Estimated by a model fitted to DFT

{"compound": "tetragonal zirconium oxide", "system": "diffusion of interstitial Ni, 2+ charge state", "method": "ML-predicted HSE06 hybrid DFT", "migration barrier [eV]": 2.03}
{"compound": "TaN", "space_group": "P-6m2", "system": "Mn migration by the vacancy mechanism, WC-type, on N's site, paired with a vacancy of N", "method": "surrogate r2SCAN meta-GGA", "migration barrier [eV]": 4.69}
{"compound": "SiGe", "space_group": "F-43m", "system": "La migration by the interstitial mechanism, ordered zinc-blende, charge +3", "method": "estimated HSE06 hybrid DFT", "migration barrier [eV]": 1.72}
{"compound": "Ag", "space_group": "Fm-3m", "system": "Cu migration by the vacancy mechanism, fcc, on Ag's site, paired with a vacancy of Ag", "method": "ML-predicted r2SCAN meta-GGA", "migration barrier [eV]": 0.61}
{"compound": "bixbyite indium sesquioxide", "system": "diffusion of interstitial Nb, 5+ charge state", "method": "surrogate HSE06 hybrid DFT", "migration barrier [eV]": 1.58}
{"compound": "gallium antimonide", "system": "diffusion of interstitial Ge, neutral charge state", "method": "surrogate r2SCAN meta-GGA", "migration barrier [eV]": 0.59}
{"compound": "zinc(II) oxide", "system": "Ti–vacancy pair moving on the Zn sublattice, neutral charge state", "method": "ML-predicted HSE06 hybrid DFT", "migration barrier [eV]": 1.51}
{"compound": "BAs", "space_group": "F-43m", "system": "Zr migration by the interstitial mechanism, zinc-blende, charge 0", "method": "estimated r2SCAN meta-GGA", "migration barrier [eV]": 2.67}